## BiAlO3 (11-20)/SiC2N4 (111)
ML-r2SCAN+rVV10 with HSE06 band edges results
valence offset (film less substrate): -0.26 eV

## SrGd2O4 (001)/cubic CdSe (110)
ML-r2SCAN+rVV10 with HSE06 band edges results
remark: 4f levels left out
valence offset (film less substrate): -0.92 eV

## BaSnO3 (110)/PbSe (100)
ML-r2SCAN+rVV10 with HSE06 band edges results
valence offset (film less substrate): -2.93 eV

## PbSe (100)/MgSe (100), fit 2
ML-r2SCAN+rVV10 with HSE06 band edges results
valence offset (film less substrate): 0.92 eV